Estimated by a model fitted to DFT

| Formula | Functional | Interfacial work of separation [J/m²] |
|---|---|---|
| P63/mmc Ho(0001) on P63/mcm Y5Si3(10-10) | estimated r2SCAN+rVV10 | 2.49 |
| Pt(111)/LaPb3(100) | estimated r2SCAN+rVV10 | 3.45 |